Task: estimate the ML-r²SCAN, quasi-harmonic to first order result for TbCuGe in P63mc.
Answer: mean linear thermal expansion at 300 K by r2SCAN 12.1 10⁻⁶/K

Task: estimate the ML-r2SCAN result for the (10-1) surface of KGaCl3 in P21/m (from the bulk band edges).
Answer: ionization potential 6.62 eV

Q: What does ML-r2SCAN give for Y5As in Cmmm?
A: The plasma frequency is 2.05 eV.

Task: estimate the ML-r²SCAN+rVV10 result for V(110) on ZrSiO4(100) (zircon structure) (remark: this method failed a lab check).
Answer: work of separation 1.87 J/m²

Task: estimate the ML-r2SCAN result for the a-SiO2/a-HfO2 interface with Rb–Ta oxide interlayer (cation ratio 50:50) (remark: a learned potential made the glass; this method failed a lab check; the HfO2 is largely crystalline).
Answer: threshold shift -1.183 V

Q: What does ML-HSE06 give for C3H8NO5P in Pnma?
A: The estimated band gap is 6.99 eV.

Task: estimate the ML-r²SCAN+U and PBEsol+U result for Sr3Ti2O7 in Pm.
Answer: electronic permittivity 5.18

Q: What does ML-HSE06 give for a F atom occupying an O lattice site (F_{O}) in PdSeO3 in P21/m (remark: further charges may be stable)?
A: The transition level above valence band (+1/0) is 1.24 eV.

Q: What does ML-r2SCAN give for a neutral Ta-site vacancy (V_{Ta}) in TaFe4Ga in F-43m (Ta-rich regime)?
A: The formation energy is 2.80 eV.

Task: estimate the ML-r²SCANh result for RbTaS5 in P21/c (remark: without LO-TO splitting).
Answer: highest zone-center phonon frequency 529 cm⁻¹

Task: estimate the ML-r²SCAN+rVV10 result for monolayer GeS contacted by PdTe2.
Answer: unrelaxed work of separation 0.34 J/m²

Q: What does ML-HSE06 give for Ge on S's site in Ca2In2S5 in C2/m (remark: further charges may be stable)?
A: The transition level above valence band (+1/0) is 1.34 eV.

Task: estimate the ML-r2SCAN result for Ca4Ni3(SN)2S in C2/m.
Answer: plasma frequency 1.79 eV

Q: What does ML-r2SCAN give for a (010)-oriented Pt2TiSn surface in Cmcm?
A: The work function is 4.50 eV.

Q: What does ML-r2SCAN give for Ba4Lu6S13 in Iba2?
A: The bulk modulus is 60 GPa.

Task: estimate the ML-r2SCAN result for an isolated Mg solute atom in face-centered cubic Ru.
Answer: heat of solution from its element 0.51 eV